Rough figures, taken from calculations and perturbed at random.

Density functional theory with approximate r²SCAN puts the unrelaxed interfacial separation energy per unit area for a Mo₃Sr gate on a-HfO₂ (remark: a learned potential made the glass) at 2.7 J/m².
In approximate r2SCAN+rVV10, the unrelaxed separation energy per unit area associated with GeS monolayer in contact with TaS₂ is about 0.3 J/m².
Note that the approximate r2SCAN+rVV10 unrelaxed separation energy per unit area for monolayer MoS2 on TiN(110) is 1.24 J/m².
In the case of MoSi3 on amorphous HfO2 (remark: a learned potential made the glass), the unrelaxed interfacial separation energy per unit area from approximate r²SCAN is about 2.23 J/m².
What does approximate r²SCAN give for the unrelaxed interfacial separation energy per unit area of a crystalline W₃ZrC₄ gate on a-HfO₂, with 4.5 O/nm² at the interface (remark: a learned potential made the glass)? about 2.15 J/m².
